Learned estimates of DFT results for real and hypothetical materials (not simulated directly).

Compound & Space group & Method & Remark & Result \\
\hline
Si$_{14}$H$_{18}$MgO & P2$_1$/c & ML-HSE06 & - & estimated band gap 3.35 eV \\
P-6m2 NbN(10-11) on I-4 Cu2ZnSnS4(100) & - & ML-r2SCAN+rVV10 & this method failed a lab check & work of separation 2.99 J/m² \\